Estimated by a model fitted to DFT

surrogate HSE predicts that palladium at the carbon position paired with scandium at the silicon position (PdC–ScSi) in 4H-SiC (remark: shallow levels aren't counted) has a (2+/+) charge transition level above the VBM of 0.44 eV. ML-HSE predicts that aluminum at the boron position paired with a boron-site vacancy (AlB–VB) in cubic BAs (remark: shallow levels aren't counted) has a (2-/3-) charge transition level above the VBM of 1.62 eV.